Surrogate-model predictions

{"compound": "zircon, ZrSiO4", "system": "missing zirconium atom beside molybdenum substituting for silicon", "method": "estimated HSE06", "remark": "shallow levels aren't counted", "location of ε(-3/-4) above the valence band edge [eV]": 5.13}
{"compound": "MgO", "space_group": "Fm-3m", "system": "Li occupying one Mg site paired with N substituting for O at nearest-neighbour distance", "method": "surrogate HSE06", "remark": "shallow levels aren't counted", "+4/+3 charge-state transition energy above the VBM [eV]": 0.1}
{"compound": "diamond", "system": "barium in place of one carbon atom next to a magnesium atom occupying a carbon site", "method": "ML-predicted HSE06", "remark": "shallow levels aren't counted", "(0/-1) level measured from the valence band maximum [eV]": 2.96}
{"compound": "cassiterite (SnO2)", "system": "nearest-neighbor pair of F substituting for O and Be on the Sn site", "method": "ML-HSE06", "remark": "shallow levels aren't counted", "E(+2/+1) − E_VBM [eV]": 0.11}
{"compound": "wurtzite GaN", "system": "substitutional W on the Ga sublattice beside a Te atom occupying a N site", "method": "ML-predicted HSE06", "remark": "shallow levels aren't counted", "+1/0 level, VBM-referenced [eV]": 3.09}
{"compound": "alpha-quartz SiO2", "system": "complex of C in place of one Si atom and Li in place of one Si atom", "method": "surrogate HSE06", "remark": "shallow levels aren't counted", "0/-1 level relative to the VBM [eV]": 2.37}
{"compound": "SiGe, ordered as zinc blende (the real alloy is random)", "system": "cobalt interstitial beside substitutional oxygen on the silicon sublattice", "method": "surrogate HSE06", "remark": "shallow levels aren't counted", "thermodynamic 0/-1 level above the valence band [eV]": 0.6}
{"compound": "HfZrO4", "space_group": "Pc", "system": "first-neighbour pair formed by substitutional In on the Hf site and a single Ti atom replacing Hf, an ordered alloy", "method": "estimated HSE06", "remark": "shallow levels aren't counted", "-1/-2 charge-state transition energy above the VBM [eV]": 3.93}